Machine-learning estimates, not calculations

ML-r2SCAN+rVV10 gives Pb(111)/BaF2(111) (remark: this method failed a lab check: a work of adhesion's change between two substrates) an ideal work of separation of 0.31 J/m^2.
ML-r2SCAN+rVV10 gives Fm-3m CoSi2(111) deposited on I4/mmm WSi2(101) an ideal work of separation of 2.75 J/m^2.
ML-r2SCAN+rVV10 gives R-3m PtCoO2(01-12) on Pm-3m NiAl(110) an ideal work of separation of 2.71 J/m^2.
ML-r2SCAN+rVV10 predicts that K(110)/TiAl-ended Ti3AlN(111) (remark: this method has passed no lab check, and failed one on pairs that react) has an ideal work of separation of 1.02 J/m^2.
ML-r2SCAN+rVV10 gives Fe(110) on ZrSi(111) (FeB structure) (remark: this method has passed no lab check, and failed one on pairs that react) an ideal work of separation of 3.67 J/m^2.
ML-r2SCAN+rVV10 predicts that Pm-3m AuZn(110) deposited on P6222 TaGe2(0001) has an ideal work of separation of 2.13 J/m^2.
ML-r2SCAN+rVV10 predicts that Im-3m Na(110) on Pm-3m KZnF3(110) (remark: this method failed a lab check: work of separation) has an ideal work of separation of 0.84 J/m^2.
ML-r2SCAN+rVV10 predicts that P63/mmc Mg(0001) deposited on Fm-3m LaMg3(111) has an ideal work of separation of 1.53 J/m^2.
ML-r2SCAN+rVV10 gives P63/mmc AuSn(0001) on P6/mmm CoSn(10-10) an ideal work of separation of 2.46 J/m^2.
ML-r2SCAN+rVV10 predicts that Pnma Cr3C2(001) deposited on C2/m Sr2Ru3O10(100) has an ideal work of separation of 3.44 J/m^2.
ML-r2SCAN+rVV10 predicts that Im-3m Fe(100) deposited on R-3m KErS2(10-14) (remark: this method failed a lab check: work of separation) has an ideal work of separation of 1.16 J/m^2.
ML-r2SCAN+rVV10 gives Fm-3m ScB12(110) deposited on F-43m YNiSb(110) (remark: this method failed a lab check: work of separation) an ideal work of separation of 2.69 J/m^2.
ML-r2SCAN+rVV10 gives Fe(110)/TiAl-ended Ti3AlN(111) (remark: this method has passed no lab check, and failed one on pairs that react) an ideal work of separation of 4.79 J/m^2.
ML-r2SCAN+rVV10 predicts that Al3Sc(111)/SnO2(100) (remark: this method failed a lab check: a work of adhesion's change between two substrates) has an ideal work of separation of 3.71 J/m^2.
ML-r2SCAN+rVV10 gives P63/mmc BaAgP(10-10) deposited on Fm-3m NaF(100) an ideal work of separation of 0.26 J/m^2.
ML-r2SCAN+rVV10 predicts that P6422 TaSi2(10-11) deposited on P4/mmm CuAu(110) has an ideal work of separation of 2.96 J/m^2.